* KSr2Bi (R3m): ML-r2SCAN+rVV10 ρλ product along the best axis 128 ×10⁻¹⁶ Ω m²
* Ni2AuSiS4 (I-42m): ML-r2SCAN ρλ product along the best axis 60.6 ×10⁻¹⁶ Ω m²
* CuGe4Te5 (I4/mmm): ML-r2SCAN+rVV10 ρλ product along the best axis 20.1 ×10⁻¹⁶ Ω m²
* Y2Hf2V4Fe3Ge4 (C2/c): ML-r2SCAN ρλ product along the best axis 24.7 ×10⁻¹⁶ Ω m²
* Y6CuAs2 (P-62m): ML-r2SCAN ρλ product along the best axis 18.1 ×10⁻¹⁶ Ω m²
* LaZn2GeN (Cmcm): ML-r2SCAN ρλ product along the best axis 30.4 ×10⁻¹⁶ Ω m²
* Cu3SnF8 (Cmmm): ML-r2SCAN ρλ product along the best axis 42.3 ×10⁻¹⁶ Ω m²
* BaAgAl (C2/m): ML-r2SCAN ρλ product along the best axis 19.3 ×10⁻¹⁶ Ω m²